ZrN on In2AsP(001); ML-DFT (r2SCAN); interface energy: 1.26 J/m2
LiGaS2(110) (I-42d, No. 122); ML-RPBE; H adsorption energy (RPBE): 0.86 eV
Na3TeI(110) (Pm-3m, No. 221); ML-DFT (r2SCAN); surface energy σ: 0.29 J/m2
Si0.49Sc0.27Ta0.24O1.32N0.44 glass; ML-DFT (r2SCAN) (remark: a learned potential made the glass); estimated Eg (with band tails): 2.95 eV
GdNiIO6 (P312, No. 149); ML-DFT (r2SCAN); shear modulus: 62 GPa
Cr in the Ag matrix (T = 400 K); ML-DFT (r2SCAN); free energy of solute segregation to grain boundaries: -0.04 eV
SrMg8Cr4(001) (I4/mmm, No. 139); ML-DFT (r2SCAN); WF: 3.27 eV
Ba7SrB16Mo8O48 (P-1); ML-r2SCAN+U (remark: without LO-TO splitting); highest optical phonon frequency at Γ: 1421 cm⁻¹
In2WO6 (P-1, No. 2); ML-r2SCANh; total (electronic + ionic) dielectric constant: 23.3
RbZnP (P4/nmm, No. 129), interstitial zinc; ML-hybrid DFT (HSE06) (remark: further charges may be stable); ε(1+/0) − Ev: 0.88 eV
Pt6WZn5 (Cmmm, No. 65); ML-DFT (r2SCAN); electron-phonon resistivity at 300 K: 16.9 μΩ-cm
Rh2NbSn(110) (Fm-3m, No. 225); ML-RPBE; H adsorption energy (RPBE): -0.48 eV
Pnna BiTaO4(010)/P63/mmc Ru(10-10) interface, lattice match 3; ML-r2SCAN+rVV10 (remark: this method failed a lab check); work of separation (WoS): 1.74 J/m2
Y3BaAl3 (Imm2); ML-DFT (r2SCAN); formation energy: -0.29 eV per atom
SrC3 (Pnnm, No. 58), Sr_C + C_Sr antisite pair, charge: 0; ML-DFT (r2SCAN); formation energy of a close antisite pair: 7.30 eV
PN9(120) (P21/c, No. 14); ML-r2SCAN+rVV10; surface energy σ: 0.13 J/m2